# Machine-learning estimates for real and hypothetical materials

We ran ML-r2SCAN+rVV10 on C20H14F2N2 (space group P21/c) and found that its electron density of states mass is 5.7 m_e. When C8H12Br2O4 (space group P21/c) is calculated with ML-r2SCAN+rVV10, the electron density of states mass is 7.3 m_e.